A fitted model's guesses for real and hypothetical materials

ML-r2SCAN+rVV10 gives K<sub>2</sub>S (110) covered by ZnSe (110) (remark: this method failed a lab check) an interfacial work of separation of 0.68 J m-2.
ML-r2SCAN with HSE06's shift predicts that amorphous silicon tungsten boron oxynitride (Si<sub>0.62</sub>W<sub>0.27</sub>B<sub>0.11</sub>O<sub>1.131</sub>N<sub>0.723</sub>) (remark: a learned potential made the glass; this method failed a lab check) has a predicted band gap energy by the Tauc method of 3.60 eV.
ML-r2SCAN predicts that monoclinic H<sub>3</sub>LiO<sub>7</sub>V<sub>2</sub> (space group C2/m, #12) has an electronic part of the relative permittivity (ε<sub>el</sub>) of 3.37.
ML-PBEsol gives NbCaTl (space group Pnma) a K<sub>0</sub> of 64 GPa.
ML-r2SCAN predicts that orthorhombic AuBiO<sub>3</sub> (space group Pbcm, #57) has a shear elastic modulus of 36.1 GPa.
ML-r2SCAN+rVV10 predicts that a (10-10) slab of Al3 Re1 Th2 (space group #194) has a WF of 3.14 eV.
an ML model of a dielectric-dependent hybrid + spin-orbit coupling predicts that the CaSnO<sub>3</sub>/Ba<sub>0.5</sub>Sr<sub>0.5</sub>Hf<sub>0.75</sub>Ti<sub>0.25</sub>O<sub>3</sub> heterojunction, (001) orientation, at the in-plane lattice constant of SrTiO<sub>3</sub> (remark: this method failed a lab check) has a valence band lineup (CaSnO<sub>3</sub> measured from Ba<sub>0.5</sub>Sr<sub>0.5</sub>Hf<sub>0.75</sub>Ti<sub>0.25</sub>O<sub>3</sub>) of -0.54 eV.
ML-r2SCAN predicts that hexagonal As<sub>11</sub>SnZn<sub>4</sub> (space group P-6m2, #187) has a predicted bandgap energy of 0.00 eV.
ML-r2SCAN with HSE06 band edges predicts that a Ta<sub>Am</sub> center in tetragonal AmKNaO<sub>5</sub>Ta (space group P4/nmm, #129) (growth conditions most conducive to defect formation) (remark: further charges may be stable) has a formation energy with the Fermi level at midgap of 1.78 eV.
ML-r2SCAN predicts that orthorhombic Al<sub>8</sub>Ba<sub>14</sub>F<sub>55</sub>Li<sub>3</sub> (space group Fdd2, #43) has a CBM effective mass of 0.59 m0.
ML-r2SCAN predicts that the (211) surface plane of tetragonal AuGa<sub>2</sub>Ti<sub>5</sub> (space group I4/mcm, #140) has a WF of 3.98 eV.
ML-HSE06 + spin-orbit coupling predicts that the In<sub>0.625</sub>Ga<sub>0.375</sub>As<sub>0.125</sub>P<sub>0.875</sub>/In<sub>0.0625</sub>Al<sub>0.5625</sub>Ga<sub>0.375</sub>As<sub>0.4375</sub>Sb<sub>0.5625</sub> heterojunction, (001) orientation, at the in-plane lattice constant of In<sub>0.25</sub>Ga<sub>0.75</sub>As (remark: this method failed a lab check) has a conduction band lineup (In<sub>0.0625</sub>Al<sub>0.5625</sub>Ga<sub>0.375</sub>As<sub>0.4375</sub>Sb<sub>0.5625</sub> measured from In<sub>0.625</sub>Ga<sub>0.375</sub>As<sub>0.125</sub>P<sub>0.875</sub>) of 0.50 eV.
ML-r2SCAN with hybrid band edges predicts that Ga<sub>2</sub>Zr<sub>2</sub>O<sub>7</sub>/monolayer MoS<sub>2</sub> (remark: a learned potential made the glass; this method failed a lab check) has an electron injection barrier of 1.52 eV.
ML-r2SCAN on a learned potential's paths predicts that lanthanum vacancy hopping in cubic HfLa<sub>2</sub>O<sub>9</sub>Ti<sub>2</sub> (space group Ia-3, #206) (ion charge: 3, path: the easiest) has a diffusion barrier of 3.25 eV.
ML-r2SCAN gives orthorhombic AuNV<sub>3</sub> (space group Cmmm, #65) a K<sub>0</sub> of 181 GPa.
ML-r2SCAN gives orthorhombic Ga<sub>3</sub>PdY (space group Pnma, #62) a K<sub>0</sub> of 99 GPa.